ML estimates for possibly hypothetical materials (not calculations)

When Sc12FeSi3S20 [Pm] is calculated with ML-r²SCAN+rVV10, the energy offset of the next same-spin conduction band is 0.10 eV. When Bi2MnCoO6 [P1] is calculated with ML-r²SCAN+U, the energy offset of the next same-spin conduction band is 1.15 eV. When CsCrFeCl6 [C2] is calculated with ML-r²SCAN+U+rVV10, the energy offset of the next same-spin conduction band is 0.03 eV. We ran ML-r²SCAN+U+rVV10 on Cs2TlMoI6 [Fm-3m] and found that its energy offset of the next same-spin conduction band is 0.04 eV. When Sr2CoTeO6 [P21/c] is calculated with ML-r²SCAN+U, the energy offset of the next same-spin conduction band is 0.68 eV. We ran ML-r²SCAN+U on Li3Ga2CrO6 [P-42m] and found that its energy offset of the next same-spin conduction band is 0.12 eV. When SrGd2Nd2O7 [F-43m] is calculated with ML-r²SCAN, the energy offset of the next same-spin conduction band is 0.28 eV. We ran ML-r²SCAN on TaNpTiO6 [P-31c] and found that its energy offset of the next same-spin conduction band is 0.01 eV.